Surrogate-model predictions

* Al (111)/ZrRu (100) interface: ML-predicted r2SCAN+rVV10 separation work 4.93 J m⁻²
* Mo (100)/ThGe (100) interface: ML-predicted r2SCAN+rVV10 separation work 4.17 J m⁻²